Surrogate-model predictions

{"formula": "baddeleyite-type HfO2", "case": "In_Hf substitution paired with a Cr atom at an interstitial site", "xc": "ML-predicted HSE06", "remark": "shallow levels aren't counted", "+2/+1 thermodynamic level (from VBM) [eV]": 2.45}